These calculated values have been blurred a little, so none is exact

Compound; Symmetry; Case; Theory; Binding energy in the neutral charge state [eV]
4H-SiC; P63mc; Ti_Si-C_i complex; approximate HSE06; 1.13